Surrogate-model predictions

At the estimated r2SCAN+rVV10 level, P-3m1 SnS2(0001) on F-43m GaN(111)B shows an interface separation energy of 0.55 J/m².

At the estimated r2SCAN+rVV10 level, Im-3m V(110) on F-43m BN(100) (remark: this method failed a lab check: work of separation) shows an interface separation energy of 5.09 J/m².

At the estimated r2SCAN+rVV10 level, Y₂C(0001)/Ni₂Ge(001) shows an interface separation energy of 3.48 J/m².

According to estimated r2SCAN+rVV10, Pm-3m TiTc(100) on Pnma Ca2Sn(001) (remark: this method failed a lab check: work of separation) has an interface separation energy of 2.37 J/m².